crystal  symmetry  case  theory  remark  result
Na$_2$NiSbSe$_4$  I-42m, #121  neutral Na-site vacancy (VNa), Na-rich limit  ML-r²SCAN+rVV10  -  defect formation enthalpy ΔH$_f$ 2.24 eV
strontium(111)–ilmenite-structured magnesium titanate (0001) interface  -  -  ML-r²SCAN+rVV10  this method failed a lab check  work of separation 1.74 J m⁻²
K$_3$OI(110) (Pm-3m)/lanthanum hafnate (110) (Fd-3m)  -  -  ML-r²SCAN+rVV10  this method failed a lab check  work of separation 0.84 J m⁻²
manganese(IV) carbonate  Pa-3, #205  -  ML-r²SCAN+U  without LO-TO splitting  maximum zone-center phonon frequency (no LO-TO splitting) 1590 cm⁻¹
orthorhombic AlCrCuSe4  No. 65  -  ML-HSE06  -  estimated band gap 0.00 eV
amorphous Ta$_2$O$_5$-doped HfO$_2$ (16.3 mol% Ta$_2$O$_5$)  -  -  ML-r2SCAN  a learned potential made the glass  static relative permittivity ε$_r$ 19.2
Pa$_2$SnO$_2$(110) slab  I4/mmm, #139  -  ML-r2SCAN  -  work function φ 3.08 eV
MnInTiSe$_3$  P2$_1$/m, #11  -  ML-r2SCAN  -  average electron effective mass 1.93 m_0
FeRu  Pmma, #51  Fe vacancy diffusion, path: the easiest  ML-r²SCAN on a learned potential's paths  -  migration barrier 1.34 eV
Ag(001) on Si2N2O(110) (sinoite structure)  -  -  ML-r²SCAN+rVV10  this method failed a lab check  work of separation 1.22 J m⁻²
Al$_6$Cd$_3$Ga$_3$P$_{11}$  Cc, #9  Co incorporated on the Al sublattice (CoAl)  ML-r²SCAN with HSE06 band edges  further charges may be stable  donor level (+1/0) above E$_v$ 0.26 eV
Cmcm Pd3S(001) on Pm-3n Cr3Si(100)  -  -  ML-r²SCAN+rVV10  this method failed a lab check  work of separation 3.83 J m⁻²
Co3Ir on amorphous ZrO2 with 7 O/nm² between them  -  -  ML-r2SCAN  a learned potential made the glass; this method failed a lab check  WF_eff 5.31 eV
scandium pyrogermanate  P2$_1$/c, #14  Na interstitial defect (Na$_{\mathrm{i}}$)  an ML model of the study of a defect (r²SCAN, against HSE06's band edges, with one trapped carrier's self-interaction removed)  further charges may be stable  E$_f$(defect) at E$_F$ = (E$_V$ + E$_C$)/2 for the most favorable chemical potentials 1.00 eV
Zn$_2$FeCr$_3$O$_8$  R-3m, #166  neutral O-site vacancy (VO), O-rich limit  ML-r²SCAN+U  -  defect formation enthalpy ΔH$_f$ 5.22 eV
amorphous Si73Sr27 oxynitride with 18% N  -  -  an ML model of a learned potential  -  mass density (ρ) 3.08 g cm⁻³
film of Ba$_4$As$_2$O(101) (I4/mmm) on calcium pyroniobate (110) (Fd-3m)  -  -  ML-r²SCAN+rVV10 with HSE06 band edges  -  VBO (Ba$_4$As$_2$O relative to Ca$_2$Nb$_2$O$_7$) 2.35 eV
single-layer bismuth oxybromide on a nickel(100) electrode  -  -  ML-r²SCAN+rVV10  -  unrelaxed work of adhesion 0.70 J m⁻²
HfAl3 on In2AsP(001)  -  -  ML-r²SCAN with HSE06 band edges  this method failed a lab check  n-type Schottky barrier height -0.14 eV
Ta$_3$AuC$_2$(10-12) slab  P6$_3$/mmc, #194  -  ML-RPBE  -  RPBE adsorption energy of COOH -1.90 eV
rhodium dioxide on a silicon(001) substrate, with Al segregation  -  -  ML-r²SCAN with HSE06 band edges  this method failed a lab check  n-type Schottky barrier height 0.62 eV
MnMoTeO$_6$  P2$_1$2$_1$2, #18  absolute temperature 300 K  ML-r²SCAN+U+rVV10  -  lattice thermal conductivity κ$_{pure}$ of isotopically pure material 2.01 W/m-K
a-Co$_{54}$P$_{27}$B$_{19}$  -  -  ML-r2SCAN  a learned potential made the glass  mass density (ρ) 6.86 g cm⁻³
Rb$_4$HgBi$_2$  R-3m, #166  absolute temperature 300 K  ML-r²SCAN+rVV10  -  lattice thermal conductivity κ$_{pure}$ of isotopically pure material 0.56 W/m-K
Mg$_4$Se$_3$Te  R3, #146  -  ML-r²SCAN+rVV10  -  formation energy from the elements -1.31 eV per atom
CdAl$_2$Te$_4$  I-42m, #121  Li interstitial defect (Li$_{\mathrm{i}}$), in the growth regime where the defect forms most readily  ML-r²SCAN+rVV10 with HSE06 band edges  further charges may be stable  defect formation energy at mid-gap 0.46 eV
orthorhombic GeS3Se6Zr  No. 36  -  ML-r²SCAN and r²SCAN+rVV10  -  ion-clamped dielectric constant 6.83
LaMgNiGe$_2$  P4/nmm, #129  -  ML-r2SCAN  -  compression modulus 86 GPa
Ti$_4$Ir$_3$  P6/mmm, #191  -  ML-r²SCAN+rVV10  -  compression modulus 215 GPa
C16H14Ag4I5N  Pc  -  ML-HSE06  -  estimated band gap 2.52 eV
Cs3NaO5  Ibam  -  ML-r²SCAN+U  -  estimated band gap 1.92 eV
scandium dodecaboride (111) (Fm-3m)/SrZrN$_2$(10-14) (R-3m)  -  -  ML-r²SCAN+rVV10  this method failed a lab check  work of separation 2.24 J m⁻²